Output of a DFT surrogate for materials that may not exist (not first-principles results).

With ML-r2SCAN+rVV10 with HSE06 band edges, we obtain for the cubic ZrO2(110)/GaP(110) heterojunction a valence band offset ΔEv (positive if lower in GaP) of -2.92 eV. With ML-r2SCAN+rVV10 with HSE06 band edges, we obtain for the TeO3(0001)/ZnTe(110) heterojunction a valence band offset ΔEv (positive if lower in ZnTe) of -2.79 eV. Calculations on the Sc2S3(001)/KErS2(10-14) heterojunction with ML-r2SCAN+rVV10 with HSE06 band edges (remark: 4f levels left out) yield a valence band offset ΔEv (positive if lower in KErS2) of 0.29 eV. Calculations on the Ba2MgWO6(110)/Sr2ZnN2(001) heterojunction with ML-r2SCAN+rVV10 with HSE06 band edges yield a valence band offset ΔEv (positive if lower in Sr2ZnN2) of -3.53 eV. With ML-r2SCAN+rVV10 with HSE06 band edges, we obtain for the GaF3(10-14)/BaMgF4(010) heterojunction a valence band offset ΔEv (positive if lower in BaMgF4) of -1.03 eV. Calculations on the MgAs4(101)/AlAs(110) heterojunction with ML-r2SCAN+rVV10 with HSE06 band edges yield a valence band offset ΔEv (positive if lower in AlAs) of 0.46 eV. Calculations on P63/mmc CuScO2(11-20) on R-3m Ba3P2O8(0001) with ML-r2SCAN+rVV10 with HSE06 band edges yield a valence band offset ΔEv (positive if lower in Ba3P2O8) of 2.64 eV. With ML-r2SCAN+rVV10 with HSE06 band edges, we obtain for the SrMg2N2(10-11)/Bi2O2Se(112) heterojunction a valence band offset ΔEv (positive if lower in Bi2O2Se) of 0.44 eV. With ML-r2SCAN+rVV10 with HSE06 band edges, we obtain for the LaSeF(10-10)/NbO2(100) heterojunction a valence band offset ΔEv (positive if lower in NbO2) of -0.73 eV. Calculations on the InSb(110)/Cr2O3(0001) heterojunction with ML-r2SCAN+rVV10 with HSE06 band edges yield a valence band offset ΔEv (positive if lower in Cr2O3) of 2.17 eV. Calculations on the cubic HfO2(110)/SrO2(001) heterojunction with ML-r2SCAN+rVV10 with HSE06 band edges yield a valence band offset ΔEv (positive if lower in SrO2) of -0.44 eV. Calculations on the ZnCl2(010)/Ba2ZnN2(001) heterojunction with ML-r2SCAN+rVV10 with HSE06 band edges yield a valence band offset ΔEv (positive if lower in Ba2ZnN2) of -4.57 eV. Calculations on the BaZnO2(01-12)/AgCu2PS4(010) heterojunction with ML-r2SCAN+rVV10 with HSE06 band edges yield a valence band offset ΔEv (positive if lower in AgCu2PS4) of -1.24 eV. With ML-r2SCAN+rVV10 with HSE06 band edges, we obtain for the La2O2Se(01-11)/SrHfO3(010) heterojunction a valence band offset ΔEv (positive if lower in SrHfO3) of 1.86 eV. With ML-r2SCAN+rVV10 with HSE06 band edges, we obtain for the ZrGeO4(001)/ScAl3N4(010) [wurtzite (11-20)] heterojunction a valence band offset ΔEv (positive if lower in ScAl3N4) of -1.57 eV. With ML-r2SCAN+rVV10 with HSE06 band edges, we obtain for the GaTe(20-1)/Ba2Bi2O5(100) heterojunction a valence band offset ΔEv (positive if lower in Ba2Bi2O5) of 0.87 eV.